# Machine-learning estimates for possibly hypothetical materials

Compound; Symmetry; Method; Long-wavelength limit of the optical refractive index n∞
BaCdGa4O8; P-31m; ML-r²SCAN shifted to the HSE06 gap; 1.83
La4Fe2Co2WO14; C2/m; ML-r²SCAN+U shifted to the HSE06 gap; 2.23
RbLiMgF4; I4mm; ML-r²SCAN shifted to the HSE06 gap; 1.416
LiCaScF6; P-31c; ML-r²SCAN shifted to the HSE06 gap; 1.435
Ba2BiAlO6; C2/c; ML-r²SCAN shifted to the HSE06 gap; 2.10
BiCdO2I; P-1; ML-r²SCAN+rVV10 shifted to the HSE06 gap; 2.27
CoCr(BO3)2; P1; ML-r²SCAN+U shifted to the HSE06 gap; 2.17
Ba2PdO3; Immm; ML-r²SCAN shifted to the HSE06 gap; 2.23
La3Y3Au2O12; P1; ML-r²SCAN shifted to the HSE06 gap; 2.10
Sr2Zn7Br18; P-1; ML-r²SCAN shifted to the HSE06 gap; 1.86
Si3Fe2O8; Pmn2_1; ML-r²SCAN+U shifted to the HSE06 gap; 1.67
CsHS3; P1; ML-r²SCAN+rVV10 shifted to the HSE06 gap; 1.95
Ba3Lu2WO9; P-3m1; ML-r²SCAN shifted to the HSE06 gap; 2.06
CaTe2; Immm; ML-r²SCAN shifted to the HSE06 gap; 3.26
Sc2Te3 (scandium sesquitelluride); P-31c; ML-r²SCAN+rVV10 shifted to the HSE06 gap; 3.35
C13H22Pt2O2Zn; P-1; ML-r²SCAN+rVV10 shifted to the HSE06 gap; 1.82
Y3O4Br; Cmmm; ML-r²SCAN shifted to the HSE06 gap; 1.89
CsKSiHgTeS7; Pmmn; ML-r²SCAN+rVV10 shifted to the HSE06 gap; 2.29
Cs3LaY2Se6; C2/m; ML-r²SCAN+rVV10 shifted to the HSE06 gap; 2.25
InAlS3; C2/m; ML-r²SCAN+rVV10 shifted to the HSE06 gap; 2.42
fergusonite ytterbium orthoniobate; -; ML-r²SCAN shifted to the HSE06 gap; 2.02
GeOsSe; P2_1/c; ML-r²SCAN shifted to the HSE06 gap; 4.00
HgSiSe2Te; P-1; ML-r²SCAN+rVV10 shifted to the HSE06 gap; 2.83
LiNpF4; Cmmm; ML-r²SCAN shifted to the HSE06 gap; 1.561